These calculated values have been blurred a little, so none is exact

approximate HSE06 gives S on O's site next to interstitial N in monoclinic HfO2 (P21/c) (remark: S_O–N_i(+5) can rearrange into a lower defect; S_O–N_i(+5) may not be converged; S_O–N_i(+3) can rearrange into a lower defect; S_O–N_i can rearrange into a lower defect; a level of S_O–N_i may be missing) a transition level above valence band (+5/+3) of 0.95 eV.
approximate HSE06 predicts that a defect pair of Si-site B and a Si vacancy (B_Si–V_Si) in beta-silicon carbide (remark: B_Si–v_Si can rearrange into a lower defect; v_Si can rearrange into a lower defect) has a binding energy (positive if they attract) (B_Si(-1) + v_Si(-1) → B_Si–v_Si(-2)) of -0.76 eV.
approximate HSE06 predicts that Sc on Zr's site next to interstitial H in monoclinic ZrO2 (P21/c) has a transition level below conduction band (+1/0) of 5.16 eV.
approximate HSE06 gives a defect pair of a Se vacancy and a Zn vacancy (V_Se–V_Zn) in zinc(II) selenide a binding energy (positive if they attract) (v_Se(+2) + v_Zn(-1) → v_Se–v_Zn(+1)) of 1.16 eV.
approximate HSE06 predicts that a defect pair of As on a lattice site and S on a lattice site (As_C–S_C) in cubic diamond (carbon) (remark: As_C–S_C(+1) has rearranged away from the named sites; the host may rearrange around As_C–S_C(+1)) has a binding energy (positive if they attract) (As_C(+1) + S_C(0) → As_C–S_C(+1)) of 0.52 eV.
approximate HSE06 gives a defect pair of O-site F and an O vacancy (F_O–V_O) in rutile stannic oxide a binding energy (positive if they attract) (between neutral defects) of 0.32 eV.
approximate HSE06 gives a defect pair of In-site Ge and In-site Hf (Ge_In–Hf_In) in bixbyite indium(III) oxide (Ia-3, #206) a binding energy (positive if they attract) (between neutral defects) of -0.61 eV.
approximate HSE06 predicts that a defect pair of Y-site Zr and an Y vacancy (Zr_Y–V_Y) in cubic yttria (remark: the host may rearrange around Zr_Y–v_Y(+2); the host may rearrange around v_Y(+1)) has a binding energy (positive if they attract) (Zr_Y(+1) + v_Y(+1) → Zr_Y–v_Y(+2)) of 0.31 eV.
approximate HSE06 gives a defect pair of a Zn vacancy and a Zn vacancy (V_Zn–V_Zn) in IGZO (P2/m, #10) (modeled as an ordered alloy) (remark: v_Zn–v_Zn can rearrange into a lower defect) a binding energy (positive if they attract) (v_Zn(-2) + v_Zn(-1) → v_Zn–v_Zn(-3)) of -0.12 eV.
approximate HSE06 gives a defect pair of Si-site B and a N vacancy (B_Si–V_N) in β-silicon nitride a binding energy (positive if they attract) (B_Si(-1) + v_N(+1) → B_Si–v_N(0)) of 2.66 eV.
approximate HSE06 predicts that a defect pair of Cu-site Mg and Cu-site Zn (Mg_Cu–Zn_Cu) in copper(I) oxide (Pn-3m, #224) (remark: the host may rearrange around Mg_Cu–Zn_Cu(+1); the host may rearrange around Mg_Cu–Zn_Cu(0)) has a transition level above valence band (+1/0) of 1.5 eV.
approximate r²SCAN gives diffusion of interstitial Ca in bulk 2H-tungsten disulphide (+2 charge state) (remark: r2SCAN's barrier changed by -0.29 eV from the smaller supercell to the larger, so it may not be converged in the cell's size) a migration barrier (within the (0 0 1) plane) of 1.88 eV.